# Neural-network predictions for possibly hypothetical materials (not simulated directly)

crystal  method  interface energy [J/m²]
TiAl3 on InGaP2(110)  ML-DFT-r2SCAN  0.82
GaN(10-10) covered by TiAl  ML-DFT-r2SCAN  -0.27